These notes report only estimates from a machine-learned model of what the named methods would give, not calculations or measurements. Some random noise has been added.

For an extra Ag atom between lattice sites at the interface that Si(001) forms with amorphous Zr0.9Y0.1O1.95 (remark: an idealized interface; a learned potential made the glass), the ML-estimated r2SCAN dopant segregation energy (positive if the dopant prefers the semiconductor interior to every interface site) is about -0.88 eV.
Here the best-site segregation energy for the Fe_i defect at the interface that Ge(001) forms with LaGa2 (remark: an idealized interface) is given by ML-estimated r2SCAN as about -1.73 eV.
The entry for substitutional Te at the amorphous Al0.6Nd0.4O1.5/Si(001) interface (remark: an idealized interface; a learned potential made the glass) records the ML-estimated r2SCAN segregation energy per dopant atom as about -0.17 eV.
In the case of an extra N atom between lattice sites placed at the Ga (α-gallium)-on-Si(001) interface (remark: an idealized interface), the segregation energy from ML-estimated r2SCAN is -1.35 eV.
Modelling the first-neighbour pair formed by H substituting for As and one Al atom in place of a host B atom in BAs with ML-estimated HSE06, one finds that the neutral-pair binding energy is about 2.0 eV.
The entry for As on a host lattice site where Zr3Cu4Si2 (relaxed from COD 1539121) meets Si(110) (remark: an idealized interface) records the ML-estimated r2SCAN interfacial segregation energy (energy at the preferred interface site, taking the semiconductor interior as zero) as -1.0 eV.
